Properties predicted by machine learning for possibly hypothetical materials (not calculations).

Q: What does ML-r2SCAN+rVV10 give for PtAu (P63/mmc)?
A: The estimated bandgap energy is 0.0 eV.

Task: estimate the ML-r2SCAN with HSE06's shift result for amorphous Hf69Sr31 oxynitride with 29% N (remark: a learned potential made the glass; this method failed a lab check).
Answer: estimated Tauc optical gap 3.7 eV

Task: estimate the ML-HSE06 on a learned potential's paths result for V_{Al} migration in FeAlBO₄ (#62) (ion charge: 2, path: the easiest).
Answer: activation energy for migration 1.8 eV

Q: What does ML-r2SCAN+rVV10 with HSE06 band edges give for a film of tetragonal Nb₄O₅(201) on zinc-blende AlSb(100) (remark: this method failed a lab check)?
A: The ΦBn is 1.0 eV.

Task: estimate the ML-HSE06 hybrid DFT result for Rb6ThCu2Si2Te10 (R-3).
Answer: estimated bandgap energy 2.0 eV

Q: What does ML-r2SCAN, without spin-orbit coupling, over all directions give for ZnSnN₂ (zinc tin nitride) (#156)?
A: The me* is 0.14 mₑ.

Task: estimate the ML-r2SCAN meta-GGA result for the crystalline Lu–amorphous ZrO₂ interface, interfacial oxygen 7 nm⁻² (remark: a learned potential made the glass; this method failed a lab check).
Answer: Φm,eff 3.5 eV

Task: estimate the ML-r2SCAN+U result for YLuSi₂O₇ (#5) (remark: without LO-TO splitting).
Answer: highest phonon wavenumber at q = 0 (without LO–TO splitting) 1037 1/cm

Q: What does ML-r2SCAN+rVV10 with HSE06 band edges give for a film of cubic YSe(100) on hexagonal MoS₂(0001) (remark: this method failed a lab check)?
A: The ΦBn is 0.4 eV.

Task: estimate the ML-r2SCAN+rVV10 result for silver beryllium tin sulfide (Ag₂Be₂SnS₅) (#164).
Answer: formation energy from the elements -0.5 eV/atom

Q: What does ML-r2SCAN+rVV10 give for rubidium gallium selenide (RbGaSe₃) (#166) (calculated at 300 K)?
A: The lattice contribution to thermal conductivity in the isotopically pure limit is 0.6 W m-1 K-1.

Task: estimate the ML-HSE06 hybrid DFT result for barium uranium titanium oxide (Ba₉U₁₆Ti₃O₄₈) (#38).
Answer: total (electronic + ionic) dielectric constant 24